| Compound | Space group | Method | High-frequency dielectric constant |
|---|---|---|---|
| trigonal AlGe2N3 | P3m1, no. 156 | ML-HSE | 5.40 |
| triclinic WSc2MgO4N2 | P1, no. 1 | ML-r2SCANh | 5.12 |